Note: every value here is a machine-learned estimate of the named method's result; none was calculated or measured. Some random noise has been added.

With ML-r2SCAN, the segregation energy (minimum dopant energy over interface sites minus its energy within the semiconductor) for the Pd_i defect sitting between the Ba (bcc) film and the Si(001) surface (remark: an idealized interface) is -2.0 eV.
The ML-HSE06 data give the complex binding energy (sum of the two neutral formation energies minus that of the neutral pair) for a single Na atom replacing Ge adjacent to an interstitial S atom in germanium as about 2.4 eV.
We report the ML-r2SCAN minimum segregation energy (interface minus semiconductor interior, at the most favourable site) for a single C interstitial sitting between the Ru2Si film and the SiGe(110) surface (remark: an idealized interface) as -1.1 eV.
Modelling Cr at a site normally held by Ge adjacent to a single Te atom replacing Ge in germanium with ML-HSE06, one finds that the association energy (energy released on pairing, with all species neutral) is 2.1 eV.
Property: relaxed adhesion energy (work per area to split the interface, minimized over which surface keeps the impurity); system: the Ag(111)/Ru-ended RuSi(111) (caesium chloride structure) interface with 3.4e14 atoms/cm² of C (remark: this method has passed no lab check, and failed one on pairs that react); ML-r2SCAN+rVV10 value: 2.31 J/m2.
Method: ML-HSE06; property: pair binding energy (neutral charge states, negative if unbound); structure: substitutional Al on the Ge site and P on the Si sublattice on neighbouring sites in SiGe (F-43m); value: 1.96 eV.
Next is the Sn(100)/TaN(11-20) (ε-TaN structure) boundary decorated with O at a dose of 1.1e15 cm^-2 (remark: not checked against measurements), where ML-r2SCAN puts the relaxed separation work at 1.2 J/m2.
Here the dopant segregation energy (positive if the dopant prefers the semiconductor interior to every interface site) for N at an interstitial site located at the SiGe(001)/V3Si boundary (remark: an idealized interface) is given by ML-r2SCAN as -2.3 eV.
According to ML-r2SCAN, the segregation energy per dopant atom for the vanadium interstitial at the buried interface of HfGe2 (C49)-covered Si(001) (remark: an idealized interface) equals about -1.80 eV.
Our ML-HSE06 estimate of the pairwise binding energy for an added Ti atom on top of the layer and an extra Ag atom on the monolayer in adjacent positions in the monolayer MoS2 lattice (remark: all defects neutral) is about 2.0 eV.
Applied to substitutional Sc on the Si site with Re substituting for Si as its nearest neighbour in Si (Fd-3m), ML-HSE06 gives the neutral-state binding energy as 1.6 eV.
For a single Mn interstitial at an interface site in the HfRh/Si(111) stack (remark: an idealized interface), we find the ML-r2SCAN interface segregation energy to be -2.33 eV.
